At the ML-r²SCAN+rVV10 with HSE06 band edges level, monolayer SnSe on Ni(100) (remark: this method failed a lab check) shows an electron injection barrier of 0.52 eV.
According to ML-r²SCAN+rVV10 with HSE06 band edges, single-layer h-BN in contact with NbC(100) (remark: this method failed a lab check) has an electron injection barrier of 2.13 eV.
According to ML-r²SCAN+rVV10 with HSE06 band edges, single-layer WSi2N4 in contact with RuAl(110) (remark: this method failed a lab check) has an electron injection barrier of 1.25 eV.
According to ML-r²SCAN+rVV10 with HSE06 band edges, monolayer SnSe on Pt(111) (remark: this method failed a lab check) has an electron injection barrier of 0.87 eV.
At the ML-r²SCAN+rVV10 with HSE06 band edges level, single-layer PdS2 in contact with Pt3Sn(111) (remark: this method failed a lab check) shows an electron injection barrier of 0.66 eV.
According to ML-r²SCAN+rVV10 with HSE06 band edges, monolayer PtTe2 on TiSe2 (remark: this method failed a lab check) has an electron injection barrier of 0.98 eV.
According to ML-r²SCAN+rVV10 with HSE06 band edges, single-layer PdS2 in contact with As(01-12) (remark: this method failed a lab check) has an electron injection barrier of 0.58 eV.
According to ML-r²SCAN+rVV10 with HSE06 band edges, single-layer PdSe2 in contact with NbN(100) (remark: this method failed a lab check) has an electron injection barrier of 0.85 eV.
According to ML-r²SCAN+rVV10 with HSE06 band edges, single-layer WSSe (S side down) in contact with NiTe2 (remark: this method failed a lab check) has an electron injection barrier of 0.64 eV.
At the ML-r²SCAN+rVV10 with HSE06 band edges level, single-layer TiS3 in contact with PdTe2 (remark: this method failed a lab check) shows an electron injection barrier of 0.34 eV.
According to ML-r²SCAN+rVV10 with HSE06 band edges, single-layer GaTe in contact with ZrC(100) (remark: this method failed a lab check) has an electron injection barrier of 0.49 eV.
At the ML-r²SCAN+rVV10 with HSE06 band edges level, monolayer HfS2 on Sb(01-12) (remark: this method failed a lab check) shows an electron injection barrier of 0.25 eV.
According to ML-r²SCAN+rVV10 with HSE06 band edges, monolayer SnSe on HfSiS (remark: this method failed a lab check) has an electron injection barrier of 1.30 eV.
At the ML-r²SCAN+rVV10 with HSE06 band edges level, single-layer BiOCl in contact with TiS2 (remark: this method failed a lab check) shows an electron injection barrier of 1.27 eV.
At the ML-r²SCAN+rVV10 with HSE06 band edges level, single-layer MoSi2N4 in contact with Pb(111) (remark: this method failed a lab check) shows an electron injection barrier of 0.11 eV.
According to ML-r²SCAN+rVV10 with HSE06 band edges, single-layer PtS2 in contact with ZrC(100) (remark: this method failed a lab check) has an electron injection barrier of 0.60 eV.